Task: estimate the ML-DFT (r2SCAN) result for scandium in aluminum at 400 K.
Answer: free energy change per solute atom on segregation from the bulk to grain boundaries -0.40 eV

Q: What does ML-r2SCAN+rVV10 give for Bi6Sn6Ag6Ga2Sr3Se24 (Cm) (remark: without LO-TO splitting)?
A: The highest Γ-point phonon frequency is 230 1/cm.

Q: What does ML-DFT (r2SCAN) give for Rh15Sn3InZn14Zr2 (P4/mmm)?
A: The shear modulus is 72 GPa.

Q: What does ML-r2SCAN with HSE06's shift give for glassy Ca36.8Si6.9Sc2.3O54 (remark: a learned potential made the glass; this method failed a lab check)?
A: The estimated optical band gap (Tauc) is 4.95 eV.